Surrogate-model predictions

When the Ag–Y complex (Ag_Zr–Y_Hf) in HZO (Pc, No. 7) (ordered alloy) is calculated with ML-estimated HSE06 (remark: shallow levels aren't counted), the (1-/0) CTL above the VBM is 0.92 eV.